Machine-learning estimates, not calculations

At the ML-estimated DFT-HSE06 level, an oxygen dopant on a nitrogen site paired with a zirconium dopant on an aluminum site in wurtzite AlN shows an E$_{bind}$ ($\mathrm{O_{N}}$[+1] + $\mathrm{Zr_{Al}}$[+1] -> ($\mathrm{O_{N}}$-$\mathrm{Zr_{Al}}$)[+2], energy released on pairing) of -0.6 eV.
At the ML-DFT-HSE06 level, lithium in an interstitial position paired with nickel in an interstitial position in h-BN shows an E$_{bind}$ (n-type limit, E$_{F}$ = E$_{c}$, energy released on pairing) of 2.25 eV.
At the ML-predicted DFT-HSE06 level, a boron dopant on a germanium site paired with an yttrium dopant on a silicon site in zinc-blende Si$_{0.5}$Ge$_{0.5}$ (atomically ordered alloy) shows an E$_{bind}$ ($\mathrm{B_{Ge}}$[−1] + $\mathrm{Y_{Si}}$[−1] -> ($\mathrm{B_{Ge}}$-$\mathrm{Y_{Si}}$)[−2], energy released on pairing) of 0.1 eV.
According to surrogate DFT-HSE06, a zirconium dopant on a silicon site paired with beryllium in an interstitial position in beta-Si$_{3}$N$_{4}$ has an E$_{bind}$ (E$_{F}$ = E$_{v}$ + E$_{g}$/2, energy released on pairing) of 0.49 eV.
According to surrogate DFT-HSE06, a molybdenum dopant on a hafnium site paired with a silicon dopant on an oxygen site in monoclinic HfO$_{2}$ has an E$_{bind}$ ($\mathrm{Mo_{Hf}}$[+1] + $\mathrm{Si_{O}}$[+1] -> ($\mathrm{Mo_{Hf}}$-$\mathrm{Si_{O}}$)[+2], energy released on pairing) of 1.44 eV.
At the estimated DFT-HSE06 level, a manganese dopant on an aluminum site paired with a tin dopant on an aluminum site in alpha-Al$_{2}$O$_{3}$ (space group No. 167) shows an E$_{bind}$ ($\mathrm{Mn_{Al}}$[−1] + $\mathrm{Sn_{Al}}$[−1] -> ($\mathrm{Mn_{Al}}$-$\mathrm{Sn_{Al}}$)[−2], energy released on pairing) of -0.19 eV.
According to estimated DFT-HSE06, substitutional bismuth paired with manganese in an interstitial position in diamond (C) has an E$_{bind}$ ($\mathrm{Bi_{C}}$[+1] + $\mathrm{Mn_{i}}$[+1] -> ($\mathrm{Bi_{C}}$-$\mathrm{Mn_{i}}$)[+2], energy released on pairing) of -0.05 eV.
According to ML-estimated DFT-r2SCAN, Br migration by the interstitial mechanism in YF3 (space group Pnma) (orthorhombic, charge -1) has a migration barrier of 0.82 eV.